Predictions of a model fitted to DFT for real and hypothetical materials (not simulated directly):

Calculations on CeGd2MgSc2Br6Cl12 in P-1 with ML-r2SCAN+rVV10 yield an electron effective mass of 44 electron masses. Calculations on the N–H antisite pair in C6H5N3O4 in No. 2 (charge: 0) with ML-r2SCAN meta-GGA yield an energy to exchange two nearby atoms of 0.84 eV. With ML-r2SCAN+rVV10, we obtain for the Rb2HgO2(001)/Cu2ZnSnS4(100) interface, lattice match 2 (remark: this method failed a lab check) a work of separation of 0.25 J/m². With ML-r2SCAN+rVV10, we obtain for TlCoHfS3 (thallium cobalt hafnium sulfide) in No. 11 a static dielectric constant of 22.0. Calculations on the orthorhombic SrZrO3(010)/AgIn5Se8(001) interface with ML-r2SCAN+rVV10 (remark: this method failed a lab check) yield a work of separation of 0.69 J/m². Calculations on non-crystalline AlZrHfON (17 at.% Al, 12.1 at.% Zr, 8.7 at.% Hf, 52.9 at.% O and 9.3 at.% N) with ML-r2SCAN+rVV10 (remark: a learned potential made the glass) yield a Young's modulus of 152 GPa. Calculations on the (100) face of ZnNiCr4S8 (zinc nickel chromium sulfide) in No. 216 with ML-r2SCAN meta-GGA yield an ionization energy of 5.57 eV. Calculations on the body-centered cubic W(110)/NaRhO2(0001) interface, lattice match 2 with ML-r2SCAN+rVV10 with HSE06 band edges (remark: this method failed a lab check) yield an electron barrier of 2.08 eV. With ML-PBEsol with spin–orbit coupling, we obtain for Zr3Tc2Pd in P-3m1 a phonon-limited resistivity at 300 K of 13.9 μΩ cm. With ML-r2SCAN meta-GGA, we obtain for the (20-25) face of intermetallic Sm2FeRh3 in No. 166 a surface energy of 1.70 J/m². Calculations on La9Y6Os5 in Cmm2 with ML-r2SCAN meta-GGA yield a phonon-limited resistivity at 300 K of 243 μΩ cm. With an ML model of the study of a defect (r2SCAN+rVV10, against HSE06's band edges), we obtain for Te vacancy in Hg2ZnTe3 in Cc (remark: further charges may be stable) a defect's formation energy in mid-gap, under the growth that favours it of 1.32 eV. With ML-r2SCAN meta-GGA, we obtain for a-ZrO2 with a crystalline MoRe overlayer (remark: a learned potential made the glass; this method failed a lab check) an effective work function of 4.11 eV. Calculations on Zn5I2O12 in No. 149 with ML-HSE06 hybrid DFT yield an electronic permittivity of 3.82. Calculations on the (10-10) face of AgHo3SiS7 in No. 173 with ML-r2SCAN meta-GGA (remark: 4f levels left out) yield an ionization energy of 5.87 eV. With ML-r2SCAN meta-GGA, we obtain for CuIrS2 (copper iridium sulfide) in No. 11 a formation energy of -0.40 eV per atom.